{"compound": "β-Al0.75Ga1.25O3/β-In0.5Ga1.5O3 on β-Ga2O3(−201)", "method": "an ML model of a dielectric-dependent hybrid + SOC", "remark": "this method failed a lab check", "electron barrier from β-Al0.75Ga1.25O3 into β-In0.5Ga1.5O3 [eV]": -0.77}
{"compound": "junction between potassium tantalate and PbZr0.75Hf0.25O3, coherently strained to (001)-oriented BaSn0.5Ge0.5O3", "method": "an ML model of a dielectric-dependent hybrid + SOC", "remark": "this method failed a lab check", "electron barrier from KTaO3 into PbZr0.75Hf0.25O3 [eV]": 0.42}